MgSe in Fm-3m, (311) surface, from the bulk band edges by ML-HSE06 => VBM depth below vacuum 5.81 eV
amorphous lanthanum silicon tantalum oxynitride (Si/(La+Si+Ta) = 0.33, Ta/(La+Si+Ta) = 0.3, N/(N+O) = 0.36) by ML-HSE06 (remark: a learned potential made the glass) => estimated electronic gap counting tail states 3.76 eV
(1 1 0) ZrFe₂O₅ surface in #63 by ML-r2SCAN => VBM depth below vacuum 5.78 eV
SrDy2Ta2WN6 in Cmcm, (310) surface by ML-r2SCAN => work function Φ 2.93 eV
film of Sr₂Ta₂O₇ (010) on CdTe (110) by ML-r2SCAN+rVV10 with HSE06 band edges => valence band offset ΔE_v (positive if lower in the substrate) -2.37 eV
SrMgCdF6 in P-31c, Mg and Cd on each other's sites, charge: 0 by ML-r2SCAN+U => close anti-site pair energy 0.08 eV
junction between Al₀.₀₆₂₅Ga₀.₉₃₇₅As and Hg₀.₀₆₂₅Zn₀.₉₃₇₅S₀.₅₆₂₅Te₀.₄₃₇₅ on Ge(110) by ML-HSE06 + spin-orbit coupling (remark: this method failed a lab check) => valence band offset ΔE_v (positive if lower in the second layer) 0.42 eV
Cs3Rb2KI6 in C2/c by ML-r2SCAN+rVV10 => effective mass of a hole (m*_h) 3.8 mₑ
SnBaO₃ in #221, Cl substitutional on O (Cl_O) by ML-r2SCAN with HSE06 band edges (remark: further charges may be stable) => (+/0) thermodynamic transition level above the valence band edge 2.52 eV
PdCuCs₂F₆ in #139 by ML-r2SCAN+U => estimated bandgap energy 1.55 eV
amorphous Al₀.₅Nb₀.₃₅Si₀.₁₅O₁.₉₃ by ML-r2SCAN (remark: a learned potential made the glass) => static dielectric constant ε_0 11.1
Sr₂ZnN₂ (001) with a TiGe₂ (010) overlayer by ML-r2SCAN+rVV10 with HSE06 band edges (remark: this method failed a lab check) => n-type barrier height 1.02 eV